{"formula": "Fe₂CaRb₅Br₈Cl₃", "sg": "C2/c, #15", "xc": "ML-r2SCAN+U+rVV10", "effective mass of electrons [mₑ]": 23.2}